## In0.1875Al0.8125N/Mg0.1875Zn0.8125O heterojunction, strained to GaN (0001)
ML-HSE06 + SOC results
remark: this method failed a lab check
electron barrier from the first layer into the second: -0.45 eV